ML estimates for real and hypothetical materials (not first-principles results)

We ran ML-r²SCAN+rVV10 on a film of rhombohedral KPrS2 (0001) on tetragonal AgInS2 (110) (remark: this method failed a lab check) and found that its work of separation is 0.3 J/m². We ran ML-r²SCAN+rVV10 on C2/m HgCdO2(100) on P4mm BaTiO3(110) (remark: this method failed a lab check) and found that its work of separation is 1.0 J/m². We ran ML-r²SCAN+rVV10 on a film of hexagonal ScAl3C3 (0001) on orthorhombic AlInN2 (010) [wurtzite (10-10)] (remark: this method failed a lab check) and found that its work of separation is 2.4 J/m². We ran ML-r²SCAN+rVV10 on a film of orthorhombic Cr3C (010) on orthorhombic PbZrO3 (100) (remark: this method failed a lab check) and found that its work of separation is 2.1 J/m².